{"formula": "NdMn2In", "sg": "Fm-3m, #225", "xc": "ML-r2SCAN", "D(EF) [per eV per atom]": 0.601}
{"formula": "rubidium superoxide (RbO2)", "sg": "P3m1, #156", "xc": "ML-r2SCAN", "Young's modulus E [GPa]": 25.0}